crystal & symmetry & system & method & remark & result \\
\hline
AuCuIr & P4322 & - & ML-r2SCAN & - & predicted band gap 0.00 eV \\
(31-1) Y3Zn2Si4 surface & C2/m & - & ML-r2SCAN & - & work function 3.98 eV \\
amorphous Mg57Ga43 oxide & - & - & an ML model of a learned potential & - & density 3.60 g/cm³ \\
Rb2K2ZnSb2 & R-3m & - & ML-r2SCAN+rVV10 & - & mean electron effective mass 0.267 electron masses \\
(201) Cs5SnBi2P surface & Pnma & from the bulk band edges & ML-HSE06 & - & ionization potential 2.36 eV \\
monolayer Bi2Te3 on Co(10-10) & - & - & ML-r2SCAN+rVV10 & - & unrelaxed work of separation 2.18 J/m² \\
amorphous SiO2 with a V3Ti metal gate & - & - & ML-r2SCAN & a learned potential made the glass; this method failed a lab check & effective work function 3.83 eV \\
Imm2 Cu2SnTe3(121)/P4_2/mnm CoF2(101) & - & - & ML-r2SCAN+rVV10 with HSE06 band edges & this method failed a lab check & electron barrier 2.36 eV \\
CdxMg1−xS (x = 0.125)/Ge heterostructure on a (001) In0.875Al0.125As substrate & - & - & ML-HSE06 + SOC & this method failed a lab check & hole barrier from the first layer into the second -2.29 eV \\
a-Se0.86Ge0.09Te0.05 & - & - & ML-r2SCAN+rVV10 & a learned potential made the glass & formation energy 0.02 eV/atom \\
Ba6Pd2Ge & Fmmm & - & ML-r2SCAN+rVV10 & - & plasma frequency 2.09 eV \\
amorphous Si53C33Y14 oxide & - & - & ML-r2SCAN+rVV10 & a learned potential made the glass & formation energy -2.86 eV/atom \\
single-layer WSi2N4/TiC(100) interface & - & - & ML-r2SCAN+rVV10 & - & unrelaxed work of separation 0.40 J/m² \\
amorphous Ge51Sb11Te29Se9 & - & - & ML-r2SCAN with HSE06's shift & a learned potential made the glass; this method failed a lab check & predicted Tauc gap 0.38 eV \\
PdPt3S4 & P4_2/m & - & ML-r2SCAN+U and HSE06 & - & static dielectric constant 15.6 \\
GaF3 & Cmcm & - & ML-DD-r2SCANH with spin-orbit coupling & - & predicted band gap 11.20 eV \\